# ML estimates for real and hypothetical materials

- (11-21) SnTi2O6 surface (P321), from the bulk band edges: ML-HSE06 ionization potential (IP) 8.59 eV
- (10-1) TiB3O6 surface (C2/c), from the bulk band edges: ML-r2SCAN ionization potential (IP) 5.37 eV
- (1-12) Ge4Se3S surface (P-1), from the bulk band edges: ML-r2SCAN+rVV10 ionization potential (IP) 5.22 eV
- (10-2) BiY3Te6 surface (P2_1/m), from the bulk band edges: ML-r2SCAN+rVV10 ionization potential (IP) 5.24 eV
- NaCu3S2 (R-3m), (01-18) surface, from the bulk band edges: ML-r2SCAN+rVV10 ionization potential (IP) 4.55 eV
- (20-25) InYSeS surface (P-6m2), from the bulk band edges: ML-r2SCAN+rVV10 ionization potential (IP) 4.08 eV
- Mg6Pb2Ge (Immm), (011) surface, from the bulk band edges: ML-HSE06 ionization potential (IP) 3.62 eV
- (010) ScYGeO5 surface (Pbam), from the bulk band edges: ML-HSE06 ionization potential (IP) 8.59 eV
- (0001) Sc7PbBr12 surface (R-3), from the bulk band edges: ML-HSE06 ionization potential (IP) 4.08 eV
- (111) SnNa4KSb3 surface (P2_1/c), from the bulk band edges: ML-r2SCAN+rVV10 ionization potential (IP) 3.23 eV
- (11-1) MgSeO4 surface (P2/c), from the bulk band edges: ML-r2SCAN ionization potential (IP) 8.21 eV
- (110) NpBa6O8 surface (P4_2/nmc), from the bulk band edges: ML-r2SCAN ionization potential (IP) 2.21 eV
- (101) Si2Te3 surface (Pnma), from the bulk band edges: ML-r2SCAN+rVV10 ionization potential (IP) 4.73 eV
- Fe2F3 (C2/m), (20-1) surface, from the bulk band edges: ML-HSE06 ionization potential (IP) 5.29 eV
- (10-17) Al2ZnO4 surface (R-3), from the bulk band edges: ML-r2SCAN ionization potential (IP) 7.25 eV
- KTbTe2 (R-3m), (10-14) surface, from the bulk band edges: ML-HSE06 (remark: 4f levels left out) ionization potential (IP) 4.87 eV